| Crystal | Space group | System | Theory | Remark | Result |
|---|---|---|---|---|---|
| CaLa₂ZrSe₆ | C2/c | zinc on the selenium site (ZnSe), in the growth that favours it most | ML-r2SCAN+rVV10 with HSE06 band edges | further charges may be stable | defect formation energy with EF halfway between the VBM and CBM 1.67 eV |
| B₇Pb₃O₂ | Cmmm | - | ML-r2SCAN meta-GGA | - | incompressibility 62 GPa |
| Ag₃Sr electrode on Al₂O₃ | - | - | ML-r2SCAN meta-GGA | a learned potential made the glass | work per unit area to separate the interface without relaxation 1.55 J/m^2 |
| Sr₃Ag₃Ga₈ | Immm | - | ML-r2SCAN meta-GGA | - | estimated E_gap 0.00 eV |
| Cs₂NpW₃O₁₂ (011̄5) surface | R3̄m | from the bulk band edges | ML-r2SCAN meta-GGA | - | ionization energy 5.47 eV |
| Nb₂Pd₉Sb | P4/mmm | neutral antimony vacancy (VSb), Sb-rich | ML-r2SCAN meta-GGA | - | energy of formation 0.68 eV |
| Hf₀.₉Lu₀.₁O₁.₉₅ on InP | - | - | ML-r2SCAN with hybrid band edges | a learned potential made the glass; this method failed a lab check | electron injection barrier 2.65 eV |
| RbFeNi2I3Cl5 | P21/m | - | ML-HSE06 hybrid DFT | - | estimated E_gap 1.76 eV |
| ZnGe₃Pt₂₁Rh₁₉ (210) surface | Pa3̄ | - | ML-r2SCAN meta-GGA | - | WF 5.01 eV |
| amorphous As₂₄Sb₉Te₄₇S₂₀ | - | - | ML-r2SCAN+D3 | a learned potential made the glass | estimated Eg excluding tail states 1.11 eV |
| LaTa₂O₆Cl | Pnma | - | ML-r2SCAN meta-GGA | - | effective mass of holes 3.4 m0 |
| NdPt₂(100) on NdBO₃(101) | - | - | ML-r2SCAN+rVV10 | this method failed a lab check | W_sep 1.52 J/m^2 |
| ZnSe(001) contacted by Nb₄N₅ | - | - | ML-r2SCAN meta-GGA | - | energy per unit interface area 1.21 J/m^2 |
| carbon in platinum at 450 K | - | - | ML-r2SCAN meta-GGA | - | grain-boundary segregation free energy ΔG_seg -0.39 eV |
| Hf₄Ag₃Au | P4mm | - | ML-r2SCAN meta-GGA | - | incompressibility 130 GPa |
| amorphous Ge₁₅As₅₃Te₂₂Se₁₀ | - | - | ML-r2SCAN+rVV10 | a learned potential made the glass | density ρ 4.99 g/cm3 |
| AlGaN₂(0001̄) contacted by NbPt₂ | - | - | ML-r2SCAN with HSE06 band edges | this method failed a lab check | Schottky barrier height for electrons 2.13 eV |
| BaRu₂PN | Cmcm | - | ML-r2SCAN meta-GGA | - | estimated E_gap 0.00 eV |
| calcium indium sulfide (CaIn₂S₄) | Fddd | tin on the indium site (SnIn) | ML-HSE06 hybrid DFT | further charges may be stable | (0/+) donor level above the valence band 2.44 eV |
| TlNbS₃ | P2₁/c | - | ML-r2SCAN+rVV10 | - | CBM effective mass 1.12 m0 |
| Ir₂Nb₄PtAl (112) surface | Pmmm | - | ML-r2SCAN meta-GGA | - | WF 4.44 eV |
| In2MoO6 | P2/c | interstitial H | an ML model of the study of a defect (r2SCAN, against HSE06's band edges) | further charges may be stable | defect formation enthalpy at mid-gap EF under the growth conditions most favourable to the defect -0.84 eV |
| Cd₀.₈₁₂₅Mg₀.₁₈₇₅S₀.₁₂₅Te₀.₈₇₅/Hg₀.₀₆₂₅Cd₀.₄₃₇₅Mg₀.₅Te heterojunction, strained to Zn₀.₀₆₂₅Mg₀.₉₃₇₅Te (001) | - | - | ML-HSE06 with spin–orbit coupling | this method failed a lab check | conduction band offset (Hg₀.₀₆₂₅Cd₀.₄₃₇₅Mg₀.₅Te relative to Cd₀.₈₁₂₅Mg₀.₁₈₇₅S₀.₁₂₅Te₀.₈₇₅) 0.39 eV |
| HgSnF₆ | P1̄ | carriers: electrons | ML-HSE06 with spin-orbit coupling where it matters | - | CBM effective mass 0.51 m0 |
| Ca₂LaMoO₅N | Cmc2₁ | - | ML-r2SCAN meta-GGA | - | CBM effective mass 5.1 m0 |
| amorphous Te57Al17Se26 | - | - | ML-r2SCAN+rVV10 | a learned potential made the glass | Young's modulus E 21.2 GPa |
| hexagonal ZnS(101̄0) [4H polytype] covered by Ru(0001) | - | - | ML-r2SCAN+rVV10 with HSE06 band edges | this method failed a lab check | Schottky barrier height for electrons 1.38 eV |
| GeSi | F4̄3m | aluminum on the silicon site (AlSi) | ML-HSE06 hybrid DFT | further charges may be stable | acceptor ionization energy (−/0) 0.04 eV |
| Sn₇Be₁₅In₂Te₂₄ | P1 | - | ML-r2SCAN meta-GGA | - | ion-clamped dielectric constant (r²SCAN) 10.6 |
| Ba2Pt2Al | Fdd2 | - | ML-r2SCAN meta-GGA | - | ħω_p 2.16 eV |
| Te₄H₂₁NK₆ | P2₁/m | - | ML-r2SCAN+rVV10 | - | CBM effective mass 0.69 m0 |
| fcc platinum | - | dilute limit of Ca doping | ML-r2SCAN meta-GGA | - | dissolution energy from the elemental solute -2.30 eV |